Machine-learning estimates for known or invented materials.

ML-r2SCAN gives Ag3In8Y3 [Cm, #8] a reflectance at the dip of 58.4 %.
ML-r²SCAN+rVV10 gives Au2Bi10Sn18Tc3 [P-6m2, #187] a reflectance at the dip of 61.7 %.